These calculated values have been blurred a little, so none is exact.

Here the unrelaxed W_sep for Os3Ni/amorphous HfO2 (remark: a learned potential made the glass) is given by approximate DFT (r2SCAN) as 2.1 J/m^2.
Q: What is the approximate hybrid DFT (HSE06) energy barrier for migration within the (0 0 1) plane for Ta migration by the interstitial mechanism in SnO2 (P42/mnm, rutile, charge +3) (remark: At the lowest form or the saddle a carrier is only weakly bound, and spreads over much of the supercell)? A: 2.08 eV.
In this work, the GB segregation free energy for N in the Au matrix (T = 650 K) at the approximate DFT (r2SCAN) level is -0.70 eV.
The table lists the approximate DFT (r2SCAN) metastable (+3/+2) triple donor level above the valence band for a vacancy of O next to interstitial H in rhombohedral LaAlO3 (R-3c) as 2.3 eV.
Q: What is the approximate hybrid DFT (HSE06) complex binding energy (positive if bound) for neutral defects for a pair made of hafnium at the zirconium position and lanthanum at the zirconium position in baddeleyite (ZrO2)? A: -0.02 eV.
What does approximate DFT (r2SCAN) give for the unrelaxed W_sep of largely disordered LaZr on amorphous Al2O3 with 4.5 O/nm² between them (remark: a learned potential made the glass)? about 2.7 J/m^2.
Entry for Pnma YScO3(001) with a Pm-3m YbPd(110) overlayer (remark: this method failed a lab check: a barrier's change between two metals on one substrate): approximate r2SCAN+rVV10 with HSE06 band edges φBp = about 3.75 eV.
Modelling the copper interstitial defect at the interface formed by Si0.75Ge0.25 on the (110) face of silicon (at a coverage of 0.6 × 10¹⁴ atoms cm⁻²) (remark: the alloy is an ordered stand-in) with approximate DFT (r2SCAN), one finds that the segregation energy from bulk Si is about 0.0 eV.
For a Pnnm Bi2O2S(021)/P-3m1 CaMg2Sb2(0001) junction, we find the approximate r2SCAN+rVV10 with HSE06 band edges CBO (Bi2O2S − CaMg2Sb2) to be -1.4 eV.
For the GB segregation free energy of Te in the Ta matrix (T = 600 K), approximate DFT (r2SCAN) yields -0.92 eV.
